Formula; Symmetry; Theory; Predicted bandgap energy [eV]
CaPt2Hg2; P3, No. 143; ML-r2SCAN+rVV10; 0.00